Surrogate-model predictions

Within estimated HSE06, one C atom in place of a host Zr atom immediately neighbouring a single P atom replacing O in monoclinic ZrO2 is found to have a binding energy with pair and constituents neutral of 2.59 eV.